We used a machine-learned model to estimate what the named method would give for every value below; these are not calculations or measurements. Some random noise has been added.

If surrogate r2SCAN is used for an overlayer of Ir(001) on Ta2O5(110) (B-type pentoxide structure) with 4.1e14 Cl atoms per square centimetre at the buried interface (remark: not checked against measurements), the resulting relaxed adhesion energy (work per area to split the interface, minimized over which surface keeps the impurity) is 0.2 J/m2.
The table lists the surrogate r2SCAN relaxed separation energy per unit area for InTaO4(010) (wolframite structure) coated with Pt3Sn(111), with 1.1e15 atoms/cm² of H at the boundary (remark: not checked against measurements) as about 0.7 J/m².
The surrogate r2SCAN prediction for the separation energy per unit area (after relaxation, impurity kept on the side that minimizes the energy) of ζ-Fe2N-type Mo2C(111) covered first with N at a dose of 1.3e15 cm^-2 and then with Nb(110) (remark: not checked against measurements) is 0.92 J/m2.
The short answer is that the surrogate r2SCAN+rVV10 film-substrate work of separation (including relaxation, with the impurity remaining on the surface where it is more stable) for the Mg(0001)/V-ended A15-type V3Si(001) interface after the addition of 4.6e14 atoms/cm² of Mg (remark: this method has passed no lab check, and failed one on pairs that react) is 1.9 J/m².
Our surrogate r2SCAN estimate of the relaxed work of separation (impurity left on the energetically preferred surface) for an interface holding H at a dose of 9.0e14 cm^-2 between Cr(110) and wurtzite-type ZnO(10-10) (remark: not checked against measurements) is 1.0 J/m2.
The table lists the surrogate r2SCAN+rVV10 work of separation for the Cu3Au(111)/rhombohedral trifluoride-type AlF3(10-10) boundary decorated with Cl at 13.3 atoms per nm² (remark: this method failed a lab check: a work of adhesion's change between two substrates) as 0.50 J/m2.
The short answer is that the surrogate r2SCAN+rVV10 relaxed work of separation (impurity left on the energetically preferred surface) for the Sn(100)/Ta-ended aluminium diboride-type TaB2(0001) interface after the addition of Cl at a dose of 7.1e14 cm^-2 (remark: this method has passed no lab check, and failed one on pairs that react) is 0.5 J/m2.
We report the surrogate r2SCAN+rVV10 impurity-modified work of separation for TiN(001) on TaN(10-10) (tungsten carbide structure) with O at 7.1 atoms per nm² where the two meet (remark: this method has passed no lab check, and failed one on pairs that react) as 1.5 J/m².
Within the surrogate r2SCAN approximation, the separation energy per unit area (after relaxation, impurity kept on the side that minimizes the energy) for Rh(001) bonded to B-ended aluminium diboride-type NbB2(0001) with an amount of H equivalent to 0.44 ML in between (remark: not checked against measurements) takes the value 3.4 J/m².
With surrogate r2SCAN, the relaxed work of adhesion for the Au(111)/Co-ended FeSi-type CoSi(111) interface with H at 1/2 monolayer coverage (remark: not checked against measurements) is about 1.3 J/m2.
